Surrogate-model predictions for real and hypothetical materials.

As2SeS2(001) in #12 was studied in ML-r2SCAN+rVV10, where its surface energy equals 0.2 J/m².